Predictions of a model fitted to DFT for materials that may not exist (not calculations)

Within ML-r2SCAN with HSE06's shift, Al19.5Si15.8B6.2O35.1N23.4 glass (remark: a learned potential made the glass; this method failed a lab check) is found to have an estimated Tauc gap of 5.18 eV.
amorphous La54Ta20Zn18Nb8 oxide was studied in ML-r2SCAN with HSE06's shift (remark: a learned potential made the glass; this method failed a lab check), where its estimated Tauc gap equals 4.78 eV.